Surrogate-model predictions

When the Na(110)/GeO2(0001) (quartz structure) interface is calculated with ML-r2SCAN+rVV10 (remark: this method failed a lab check: a work of adhesion's change between two substrates), the work of interfacial separation per unit area is 0.77 J/m2.

We ran ML-r2SCAN+rVV10 on Ti2InN(0001) [P6_3/mmc] on a V3Sb(111) [Pm-3n] substrate and found that its interface separation energy is 4.17 J/m2.